# Neural-network predictions

When monolayer zirconium disulfide in contact with niobium disulfide is calculated with ML-r²SCAN+rVV10 with HSE06 band edges (remark: this method failed a lab check), the electron barrier is 1.13 eV.